Machine-learning estimates, not calculations

| formula | symmetry | case | method | remark | result |
|---|---|---|---|---|---|
| cubic CeO2 | - | Zn on Ce's site next to interstitial Cu | ML-estimated HSE06 | shallow levels aren't counted | 0/-1 level, VBM-referenced 2.28 eV |
| bulk 2H-MoS2 | - | Sn on Mo's site next to a vacancy of Mo | surrogate HSE06 | shallow levels aren't counted | -2/-3 charge-state transition energy above the VBM 1.16 eV |
| rhombohedral LaAlO3 | - | Si at an Al site beside Cu on the La site | estimated HSE06 | shallow levels aren't counted | +2/+1 thermodynamic level (from VBM) 0.15 eV |
| 3C-SiC | F-43m | Mg on the Si site beside B in place of one C atom | ML-HSE06 | shallow levels aren't counted | +2/+1 charge-state transition energy above the VBM 0.1 eV |
| quartz-type GeO2 | - | Si on Ge's site next to interstitial Be | estimated HSE06 | shallow levels aren't counted | transition level above valence band (+2/0) 4.41 eV |
| β-Ga2O3 | - | interstitial carbon beside a Ca_Ga substitution | estimated HSE06 | shallow levels aren't counted | +2/+1 ionization level above the VBM 0.32 eV |
| HfZrO4 | Pc | nearest-neighbour configuration of Se substituting for O and Cd occupying one Hf site, an ordered alloy | ML-HSE06 | shallow levels aren't counted | 0/-2 level relative to the VBM 2.32 eV |
| wurtzite GaN | - | single Nb atom replacing Ga immediately neighbouring the Al_Ga substitutional defect | ML-HSE06 | shallow levels aren't counted | (+1/0) level measured from the valence band maximum 2.69 eV |
| monoclinic HfO2 | - | Ba-on-Hf substitution next to Cd at a site normally held by Hf | ML-HSE06 | shallow levels aren't counted | -3/-4 charge-state transition energy above the VBM 2.49 eV |
| anatase TiO2 | I41/amd | complex of substitutional Ga on the Ti sublattice and a K atom occupying a Ti site | surrogate HSE06 | shallow levels aren't counted | +1/0 level, VBM-referenced 0.69 eV |
| m-ZrO2 | - | Sn on Zr's site next to Sr on Zr's site | surrogate HSE06 | shallow levels aren't counted | energy of the 0/-2 transition above the valence band top 1.42 eV |
| InGaZnO4 | P2/m | vacancy on the Ga site paired with the Zn vacancy, an ordered alloy | ML-HSE06 | shallow levels aren't counted | energy of the 0/-1 transition above the valence band top 1.36 eV |
| C | Fd-3m | Na interstitial as a nearest neighbour of Sc substituting for C | ML-HSE06 | shallow levels aren't counted | ε(+1/0) − E_V 1.09 eV |
| CuAu-I ordered InGaAs2 | - | La on In's site next to interstitial Cl, an ordered alloy | estimated HSE06 | shallow levels aren't counted | location of ε(+1/-1) above the valence band edge 0.42 eV |
| germanium | - | Sr_Ge-Fe_i complex | ML-HSE06 | shallow levels aren't counted | transition level above valence band (+1/0) 0.19 eV |
| α-quartz SiO2 | - | Cd at a Si site next to a Nb atom occupying a Si site | estimated HSE06 | shallow levels aren't counted | thermodynamic charge transition level (+1/0) from the valence band 1.15 eV |
| diamond cubic Si | Fd-3m | interstitial Cr next to interstitial Cr | estimated HSE06 | shallow levels aren't counted | transition level above valence band (+2/+1) 0.51 eV |
| theta-Al2O3 | - | Sb on Al's site next to interstitial H | ML-estimated HSE06 | shallow levels aren't counted | +1/0 thermodynamic level (from VBM) 4.64 eV |
| beta-Si3N4 | - | first-neighbour pair formed by a single S atom replacing N and Se on the N sublattice | ML-predicted HSE06 | shallow levels aren't counted | thermodynamic +2/0 level above the valence band 3.81 eV |
| wurtzite AlN | P63mc | single H interstitial immediately neighbouring an extra Ni atom between lattice sites | surrogate HSE06 | shallow levels aren't counted | transition level above valence band (0/-1) 3.52 eV |
| wurtzite ZnO | - | interstitial C next to interstitial Mn | surrogate HSE06 | shallow levels aren't counted | location of ε(+1/0) above the valence band edge 2.4 eV |
| MgO | Fm-3m | Be occupying one Mg site adjacent to a vacancy on the Mg sublattice | estimated HSE06 | shallow levels aren't counted | thermodynamic charge transition level (-1/-2) from the valence band 1.43 eV |
| bixbyite Sc2O3 | - | extra, interstitial O atom beside a Cl_i interstitial | ML-HSE06 | shallow levels aren't counted | ε(-1/-2) − E_V 3.76 eV |
| cubic GaSb | - | nearest-neighbour pair of interstitial H and Y at a site normally held by Ga | estimated HSE06 | shallow levels aren't counted | +1/-1 charge-state transition energy above the VBM 0.48 eV |